Estimates, from a fitted model

For each compound: ML-estimated average volume per atom [Å³]; ML-estimated formation enthalpy [eV/atom]
Ca2 Ge8 O20 Th1 12.8, -2.41
Ni1 Sb1 U1 21, -0.64
Mg13 Rh4 Th3 21, -0.37
Pb13 Rh4 Th3 25, -0.36
AgCuThTe3 28, -0.78
O2 Rb18 U22 41, 0.02